Surrogate-model predictions

At the estimated r2SCAN+rVV10 level, α-Ga(100) deposited on rhombohedral NaTmS$_2$(0001) (remark: this method failed a lab check: work of separation) shows a work of separation per unit area of 0.6 J m⁻². At the estimated r2SCAN+rVV10 level, cubic LaS(100) deposited on orthorhombic InI(010) (remark: this method failed a lab check: work of separation) shows a work of separation per unit area of 0.66 J m⁻². According to estimated r2SCAN+rVV10, R-3 TiNb3O6(10-11) on I-42d CuInS2(110) has a work of separation per unit area of 1 J m⁻². According to estimated r2SCAN+rVV10, hexagonal Ti(0001) deposited on stannite Cu$_2$CdGeTe$_4$(001) (remark: this method failed a lab check: work of separation) has a work of separation per unit area of 2.7 J m⁻². At the estimated r2SCAN+rVV10 level, Pm-3m NiAl(111) on I4/mmm Rb2HgO2(001) (remark: this method failed a lab check: work of separation) shows a work of separation per unit area of 0.37 J m⁻². According to estimated r2SCAN+rVV10, orthorhombic CoGe$_2$(110) deposited on orthorhombic BaSiO$_3$(001) (remark: this method failed a lab check: work of separation) has a work of separation per unit area of 0.88 J m⁻². According to estimated r2SCAN+rVV10, P63/mmc Lu(0001) on Pm-3m ScRh3(100) has a work of separation per unit area of 5.22 J m⁻². At the estimated r2SCAN+rVV10 level, hexagonal Mo$_2$GaC(0001) deposited on trigonal La$_2$O$_2$Se(0001) (remark: this method failed a lab check: work of separation) shows a work of separation per unit area of 1.77 J m⁻². At the estimated r2SCAN+rVV10 level, Pbcn W2C(010) on Pbcn MgNb2O6(010) (remark: this method failed a lab check: work of separation) shows a work of separation per unit area of 3.01 J m⁻². At the estimated r2SCAN+rVV10 level, orthorhombic YSi(010) deposited on chalcopyrite CuAlTe$_2$(110) (remark: this method failed a lab check: work of separation) shows a work of separation per unit area of 1.31 J m⁻². At the estimated r2SCAN+rVV10 level, Re(0001) on ZnF2(100) (rutile structure) (remark: this method has passed no lab check, and failed one on pairs that react) shows an interface separation energy of 0.78 J m⁻². At the estimated r2SCAN+rVV10 level, hexagonal BaAg$_5$(11$\bar{2}$1) deposited on α-SnWO$_4$(010) (remark: this method failed a lab check: work of separation) shows a work of separation per unit area of 1.24 J m⁻². According to estimated r2SCAN+rVV10, orthorhombic Sr$_2$Sn(001) deposited on tetragonal Th$_2$N$_2$Te(102) has a work of separation per unit area of 0.8 J m⁻². At the estimated r2SCAN+rVV10 level, L12 Ni$_3$Si(110) deposited on hexagonal Dy(10$\bar{1}$1) shows a work of separation per unit area of 4.12 J m⁻². According to estimated r2SCAN+rVV10, hexagonal NdGa$_2$(10$\bar{1}$2) deposited on cubic FeSi(100) (remark: this method failed a lab check: work of separation) has a work of separation per unit area of 3.24 J m⁻². At the estimated r2SCAN+rVV10 level, β′-NbRu(101) deposited on rhombohedral LiTaO$_3$(11$\bar{2}$0) (remark: this method failed a lab check: work of separation) shows a work of separation per unit area of 2.73 J m⁻².